Values estimated by a neural network for known or invented materials (not calculations):

Crystal & Space group & System & Functional & Remark & Result \\
\hline
Nb7Re16TaW8 & Pbcm, orthorhombic & - & ML-r2SCAN+rVV10 & - & atomization energy per atom 7.93 eV atom⁻¹ \\
AlOsRhSc & F-43m, cubic & - & ML-DFT-r2SCAN & - & ρ0 × λ 9.1 ×10⁻¹⁶ Ω m² \\
Tm2O2Te & I4/mmm & - & ML-DFT-r2SCAN & - & transverse speed of sound 2.26 km s⁻¹ \\
Al3MgRh4Y2 & P-4m2, tetragonal & - & ML-DFT-r2SCAN & - & reflectivity at 650 nm 58.0 % \\
Au3Bi4La3 & I-43d, cubic & substitutional Ho on the Au site (Ho(Au)) & ML-r2SCAN+rVV10 with HSE06 band edges & further charges may be stable; 4f levels left out & Ec − ε(+1/0) 0.10 eV \\
GeNi9P3Zr4 & P-4m2, tetragonal & - & ML-DFT-r2SCAN & - & modulus of elasticity 227 GPa \\
Ge5SbSe7 & Cm, monoclinic & - & ML-r2SCAN+rVV10 & - & E_coh (SOC) 3.30 eV atom⁻¹ \\
USb & Pm-3m & - & ML-DFT-r2SCAN & - & dip reflectance 43.9 % \\
Al2Ba3HgO5Te & P213, cubic & - & ML-DFT-HSE06 & - & refr. index 2.09 \\
AlS2Zn & P-4m2, tetragonal & - & ML-r2SCAN + spin-orbit coupling & - & electronic band gap at the r2SCAN+SOC level 0.97 eV \\
AsLi2O6Ta & R3, rhombohedral & - & ML-DFT-r2SCAN & - & absolute value of the hydrostatic piezoelectric charge coefficient 1.64 pC/N \\
I3Po3Tb2Y & P-1, triclinic & - & ML-r2SCAN + spin-orbit coupling & - & conduction-electron spin splitting 0.0 meV \\
HfPdMn2 & Fm-3m & - & ML-DFT-r2SCAN & - & N(EF) with SOC 0.639 per eV per atom \\
tetragonal Mo5Si3 (101)/bcc Cs (110) interface & - & - & ML-r2SCAN+rVV10 & - & contact potential 2.46 eV \\
SrLa2Al & P4mm & - & ML-DFT-r2SCAN & - & ε2^inter(0.5 eV) 61 \\
Y2Pd6Sn & P-3m1 & - & ML-DFT-r2SCAN & - & average speed of sound 1.79 km s⁻¹ \\